ML-r2SCAN+rVV10 predicts that HoSe2Y (space group R-3m, No. 166) (remark: 4f levels left out) has an estimated band gap of 0.00 eV.
ML-r²SCAN predicts that the (11-20) surface of Ti3B4C (space group P63/mmc) has a surface energy of 3.46 J/m2.
ML-r²SCAN predicts that Cu2FeSnSe4 (space group I-42m) has a static permittivity of 14.6.
ML-r²SCAN gives LaMgZnNbN4 (space group P31) (remark: without LO-TO splitting) a top optical phonon of 822 cm-1.
ML-r²SCAN gives Sc3In2N5 (space group C2/m) a mean electron mass of 0.54 m_e.
ML-r²SCAN predicts that a (10-1) slab of F6K3Sc (space group P21/c, No. 14) (from the bulk band edges) has an ionization energy of 8.12 eV.
ML-r2SCAN+U and HSE06 predicts that AlCuF5 (space group Immm, No. 71) has a static permittivity of 5.39.
ML-r²SCAN predicts that a (31-1) slab of ordered Sr0.25Ba0.75O (space group C2/m, No. 12) has an ionization energy of 3.29 eV.
ML-DD-r2SCANH gives AsF6Na (space group Fm-3m, No. 225) an estimated band gap of 11.26 eV.
an ML model of a dielectric-dependent hybrid + SOC gives the β-(Al0.375Ga0.625)2O3/β-(Al0.75Ga0.25)2O3 heterojunction, coherently strained to (−201)-oriented β-Al0.25In0.25Lu1.5O3 (remark: this method failed a lab check) a hole barrier from the first layer into the second of 0.26 eV.
an ML model of a dielectric-dependent hybrid + SOC predicts that the PbSnO3/KTa0.25Sb0.75O3 heterojunction, coherently strained to (001)-oriented GdScO3 (remark: this method failed a lab check) has a hole barrier from the first layer into the second of 0.99 eV.
ML-r²SCAN predicts that Ag9GdIn4LaNi9 (space group P3m1, No. 156) has a shear modulus of 34.6 GPa.
ML-r²SCAN predicts that a (100) slab of Cr4Ga8Ho (space group I4/mmm, No. 139) has an adsorption energy of N by r2SCAN of -0.99 eV.
ML-r2SCAN+rVV10 predicts that HfTe2 (space group P-3m1) has a mean linear thermal expansion at 300 K of 14.6 ppm/K.
ML-r2SCAN+rVV10 predicts that a (201) slab of Al2S3 (space group C2/m, No. 12) (from the bulk band edges) has an ionization energy of 6.76 eV.
ML-r2SCAN+rVV10 with HSE06 band edges predicts that a S vacancy in S26Sb2Sn3U2Zr6 (space group C2/m, No. 12) (remark: further charges may be stable) has a transition level above valence band (0/-1) of 1.05 eV.
ML-HSE predicts that an O-for-N substitution in C9H5N3 (space group P21/c, No. 14) (remark: further charges may be stable) has a transition level above valence band (+1/0) of 1.21 eV.
ML-r²SCAN predicts that the S_Mn + Mn_S antisite pair in Mn9S2 (space group I41/amd, No. 141) (charge: 0) has an energy to exchange two nearby atoms of 1.81 eV.
ML-r²SCAN gives Ca0.55Ba0.45 glass (remark: a learned potential made the glass) a formation energy of -0.02 eV/atom.
ML-HSE06 + SOC gives the Al0.0625Ga0.9375As0.5625Sb0.4375/In0.8125Ga0.1875As0.8125P0.1875 heterojunction, coherently strained to (001)-oriented InP (remark: this method failed a lab check) a hole barrier from the first layer into the second of 0.34 eV.
ML-r²SCAN predicts that Sc12Ni6Ge (space group Im-3) has a plasma frequency of 1.61 eV.
ML-r²SCAN gives Ta0.53Ge0.36Ti0.11Ox glass (remark: a learned potential made the glass) a static dielectric constant of 13.3.
an ML model of a learned potential predicts that amorphous Al61Sc21Se18 oxynitride with 34% N has a density of 3.53 g/cm³.
ML-r²SCAN predicts that Au3Ba8Ga12Rb (space group Fddd, No. 70) has a plasma frequency of 1.58 eV.
ML-r2SCAN+rVV10 predicts that bilayer Zr5I2Te4 (remark: this method failed a lab check) has a work of separation of 0.358 J/m².
ML-r2SCAN+rVV10 predicts that Li3Au2 (space group P4/mmm) has a shear modulus of 19.7 GPa.
ML-r2SCAN+rVV10 gives ordered KSe0.5S1.5 (space group P21/c, No. 14) an estimated band gap of 2.43 eV.
ML-r²SCAN gives a neutral Mg vacancy in Mg2HgSe3 (space group Fdd2) (Mg-rich) a defect formation energy of 4.93 eV.
ML-HSE predicts that Ba3BiN (space group P21/c, No. 14) has an estimated band gap of 1.07 eV.
ML-r2SCAN+U predicts that MnNiO12V4 (space group P-1, No. 2) has a mean electron mass of 7.3 m_e.
ML-r²SCAN predicts that a (10-1) slab of Li2Mo3Se4 (space group P-1, No. 2) has an ionization energy of 4.40 eV.
ML-r2SCAN+rVV10 predicts that Cu2Mo3S10Tl2U (space group P-1, No. 2) (T = 300 K) has an isotopically pure lattice thermal conductivity of 1.01 W/(m K).